Surrogate-model predictions

Calculations on the interface between Ni(001) and CaTiO3(100) with estimated r2SCAN+rVV10 (remark: this method failed a lab check: a work of adhesion's change between two substrates) yield a work of separation of 1.51 J/m². Calculations on L10 NbIr(101) covered by L12 HfIr3(111) with estimated r2SCAN+rVV10 yield a work of separation of 5.89 J/m². With estimated r2SCAN+rVV10, we obtain for the interface between Ag(001) and B-terminated TaB2(0001) (remark: this method has passed no lab check, and failed one on pairs that react) a work of separation of 2.23 J/m². With estimated r2SCAN+rVV10, we obtain for trigonal CaMg2Bi2(0001) covered by rhombohedral RbTbSe2(0001) a work of separation of 0.26 J/m². Calculations on cubic InP(110) covered by orthorhombic BiInO3(100) with estimated r2SCAN+rVV10 yield a work of separation of 1.32 J/m². With estimated r2SCAN+rVV10, we obtain for the interface between Al(111) and PdCoO2(01−12) (remark: this method has passed no lab check, and failed one on pairs that react) a work of separation of 2.57 J/m². Calculations on fcc Rh(100) covered by cubic CoSi(110) with estimated r2SCAN+rVV10 yield a work of separation of 4.41 J/m². With estimated r2SCAN+rVV10, we obtain for Fd-3m C(100) on P4/nmm LiOH(001) a work of separation of 0.46 J/m². Calculations on rutile IrO2(101) covered by rhombohedral Bi(01-12) with estimated r2SCAN+rVV10 yield a work of separation of 1.54 J/m². Calculations on C49 ZrSi2(010) covered by orthorhombic LaRh(010) with estimated r2SCAN+rVV10 yield a work of separation of 2.75 J/m².